Surrogate-model predictions for real and hypothetical materials (not calculations).

amorphous Fe65Ta11W24
functional: ML-r2SCAN meta-GGA
remark: a learned potential made the glass
E_form: 0.3 eV/atom

melt-quenched amorphous gallium zirconium aluminum oxide (Ga0.66Zr0.21Al0.13O1.605)
functional: ML-r2SCAN+rVV10
remark: a learned potential made the glass
E_form: -2.5 eV/atom

melt-quenched amorphous aluminum boron zirconium oxide (Al0.58B0.28Zr0.14O1.57)
functional: ML-r2SCAN+rVV10
remark: a learned potential made the glass
E_form: -3.1 eV/atom

amorphous Si83Al17 oxynitride with 21% N
functional: ML-r2SCAN+rVV10
remark: a learned potential made the glass
E_form: -2.5 eV/atom

melt-quenched amorphous titanium niobium lanthanum oxide (Ti0.59Nb0.24La0.17O2.035)
functional: ML-r2SCAN+rVV10
remark: a learned potential made the glass
E_form: -3.3 eV/atom

melt-quenched amorphous Fe-H (24 at.% H, balance Fe, density 2.753 g/cm³)
functional: ML-r2SCAN+rVV10
remark: a learned potential made the glass
E_form: 0.3 eV/atom

amorphous Sn65B35 oxynitride with 23% N
functional: ML-r2SCAN+rVV10
remark: a learned potential made the glass
E_form: -1.5 eV/atom

a-Ni-Ti-B (36 at.% Ti and 15 at.% B, balance Ni)
functional: ML-r2SCAN meta-GGA
remark: a learned potential made the glass
E_form: -0.3 eV/atom